Calculated results with some random noise added

m-HfO2, 1NN complex of substitutional Ba on the Hf site with one Cu atom in an interstitial position | approximate HSE06 | fixed-charge binding energy (q = +1) 1.42 eV
4H-SiC, S-on-C substitution adjacent to a single Ge atom replacing Si | approximate HSE06 | binding energy with the Fermi level at the conduction band's bottom -0.17 eV